Approximate values from a learned model for known or invented materials (not calculations).

* CaZr5O11 (Pmn21): ML-r2SCAN r2SCAN band gap without spin-orbit coupling 4.10 eV
* Bi4Sb2S9 (C2/c, No. 15): ML-r2SCAN r2SCAN band gap without spin-orbit coupling 1.58 eV
* KRb4H5 (C2/m, No. 12): ML-r2SCAN r2SCAN band gap without spin-orbit coupling 3.42 eV
* Fr2SeCl6 (Fm-3m, No. 225): ML-r2SCAN r2SCAN band gap without spin-orbit coupling 2.80 eV
* Sr3ZnNb2O9 (P-3m1, No. 164): ML-r2SCAN r2SCAN band gap without spin-orbit coupling 3.20 eV
* RbYGeSe3 (P2_1/m, No. 11): ML-r2SCAN r2SCAN band gap without spin-orbit coupling 1.27 eV
* HgAu2F8 (I-4, No. 82): ML-r2SCAN r2SCAN band gap without spin-orbit coupling 2.36 eV
* Rb15CeMg7Ni14Se30 (Fmmm, No. 69): ML-r2SCAN r2SCAN band gap without spin-orbit coupling 0.69 eV